Surrogate-model predictions

| compound | theory | remark | result |
|---|---|---|---|
| film of YCu<sub>5</sub>(0001) (P6/mmm) on SnTe(111) (Fm-3m) | ML-r²SCAN+rVV10 | this method failed a lab check: work of separation | work of separation (WoS) 1.7 J m-2 |
| film of AgScSe<sub>2</sub>(10-12) (P-3m1) on AlGaN<sub>2</sub>(100) (Pmc2<sub>1</sub>) [wurtzite (11-20)] | ML-r²SCAN+rVV10 | - | work of separation (WoS) 1.2 J m-2 |
| Zn(0001) on Na2O(110) (antifluorite structure) | ML-r²SCAN+rVV10 | this method failed a lab check: a work of adhesion's change between two substrates | interfacial cleavage energy 1.1 J m-2 |
| film of CaMoO<sub>4</sub>(101) (I4<sub>1</sub>/a) on Si<sub>2</sub>CN<sub>4</sub>(100) (Aea2) | ML-r²SCAN+rVV10 | - | work of separation (WoS) 0.9 J m-2 |
| film of WC(10-10) (P-6m2) on TbAs(100) (Fm-3m) | ML-r²SCAN+rVV10 | - | work of separation (WoS) 2.3 J m-2 |
| P63/mmc Ti2AlC(0001) on P63/mmc K3Bi(0001) | ML-r²SCAN+rVV10 | this method failed a lab check: work of separation | work of separation (WoS) 0.7 J m-2 |
| film of TiS<sub>2</sub>(0001) (P-3m1) on Th<sub>2</sub>N<sub>2</sub>Te(101) (I4/mmm) | ML-r²SCAN+rVV10 | - | work of separation (WoS) 0.9 J m-2 |
| film of Ti<sub>2</sub>AlC(0001) (P6<sub>3</sub>/mmc) on ZnCN<sub>2</sub>(110) (I-42d) | ML-r²SCAN+rVV10 | this method failed a lab check: work of separation | work of separation (WoS) 2.4 J m-2 |
| film of Hf<sub>3</sub>Al<sub>3</sub>C<sub>5</sub>(0001) (P6<sub>3</sub>/mmc) on YPO<sub>4</sub>(110) (I4<sub>1</sub>/amd) | ML-r²SCAN+rVV10 | this method failed a lab check: work of separation | work of separation (WoS) 1.7 J m-2 |
| film of IrO<sub>2</sub>(100) (P4<sub>2</sub>/mnm) on ScPdSb(110) (F-43m) | ML-r²SCAN+rVV10 | this method failed a lab check: work of separation | work of separation (WoS) 3.3 J m-2 |
| film of LaPd<sub>3</sub>(111) (Pm-3m) on Sm<sub>2</sub>O<sub>2</sub>S(0001) (P-3m1) | ML-r²SCAN+rVV10 | this method failed a lab check: work of separation | work of separation (WoS) 1.2 J m-2 |
| film of Cu(100) (Fm-3m) on Sb<sub>2</sub>Te(0001) (P-3m1) | ML-r²SCAN+rVV10 | - | work of separation (WoS) 1.4 J m-2 |
| P4/mmm PdHg(110) on Pm-3m ScPt3(111) | ML-r²SCAN+rVV10 | - | work of separation (WoS) 2.7 J m-2 |
| P-3m1 HfS2(0001) on F-43m ZnS(111)B | ML-r²SCAN+rVV10 | - | work of separation (WoS) 0.3 J m-2 |
| film of BaF<sub>2</sub>(110) (Fm-3m) on ZrO<sub>2</sub>(100) (P4<sub>2</sub>/nmc) | ML-r²SCAN+rVV10 | - | work of separation (WoS) 1 J m-2 |
| film of TiAlN<sub>2</sub>(001) (P4/mmm) [rock salt (100)] on TbNiSb(100) (F-43m) | ML-r²SCAN+rVV10 | this method failed a lab check: work of separation | work of separation (WoS) 2.1 J m-2 |
| film of Ta(100) (Im-3m) on LaAlO<sub>3</sub>(01-12) (R-3c) | ML-r²SCAN+rVV10 | this method failed a lab check: work of separation | work of separation (WoS) 1.8 J m-2 |
| film of Ba<sub>3</sub>SiO<sub>5</sub>(112) (I4/mcm) on Li<sub>2</sub>Se(110) (Fm-3m) | ML-r²SCAN+rVV10 | - | work of separation (WoS) 0.5 J m-2 |
| film of Ti<sub>2</sub>O(10-10) (P-3m1) on MoSi<sub>2</sub>(101) (I4/mmm) | ML-r²SCAN+rVV10 | - | work of separation (WoS) 4.3 J m-2 |
| film of TiAl(110) (P4/mmm) on NiB(111) (Cmcm) | ML-r²SCAN+rVV10 | - | work of separation (WoS) 3.6 J m-2 |
| film of HoHg(100) (Pm-3m) on ZnSe(110) (F-43m) | ML-r²SCAN+rVV10 | this method failed a lab check: work of separation | work of separation (WoS) 2 J m-2 |
| film of Nb<sub>3</sub>Pt(100) (Pm-3n) on Ir(110) (Fm-3m) | ML-r²SCAN+rVV10 | - | work of separation (WoS) 6.2 J m-2 |
| C2/m Ga4GeO8(20-1) on R-3 MgTiO3(0001) | ML-r²SCAN+rVV10 | - | work of separation (WoS) 0.7 J m-2 |
| film of V<sub>3</sub>Ge(100) (Pm-3n) on V<sub>3</sub>Sn(100) (Pm-3n) | ML-r²SCAN+rVV10 | - | work of separation (WoS) 5 J m-2 |
| CuZn(110) on Sr-ended SrVO3(001) (cubic perovskite structure) | ML-r²SCAN+rVV10 | this method has passed no lab check, and failed one on pairs that react | interfacial cleavage energy 1 J m-2 |
| R3m BaTiO3(11-20) on P42/mnm SnO2(100) | ML-r²SCAN+rVV10 | - | work of separation (WoS) 1.5 J m-2 |
| film of BaAg<sub>5</sub>(0001) (P6/mmm) on TmAu(111) (Pm-3m) | ML-r²SCAN+rVV10 | - | work of separation (WoS) 2 J m-2 |
| film of NdPt<sub>2</sub>(111) (Fd-3m) on BeO(0001)B (P6<sub>3</sub>mc) | ML-r²SCAN+rVV10 | this method failed a lab check: work of separation | work of separation (WoS) 2.5 J m-2 |
| film of SnS<sub>2</sub>(0001) (P-3m1) on MoO<sub>3</sub>(100) (Pnma) | ML-r²SCAN+rVV10 | - | work of separation (WoS) 0.2 J m-2 |
| film of PdCu<sub>3</sub>(100) (Pm-3m) on Sn<sub>2</sub>S<sub>3</sub>(001) (Pnma) | ML-r²SCAN+rVV10 | this method failed a lab check: work of separation | work of separation (WoS) 1.5 J m-2 |
| film of HfSiS(001) (P4/nmm) on NbN(100) (Fm-3m) | ML-r²SCAN+rVV10 | - | work of separation (WoS) 1.1 J m-2 |
| film of ZrNi<sub>3</sub>(0001) (P6<sub>3</sub>/mmc) on VRh<sub>3</sub>(100) (Pm-3m) | ML-r²SCAN+rVV10 | - | work of separation (WoS) 4.7 J m-2 |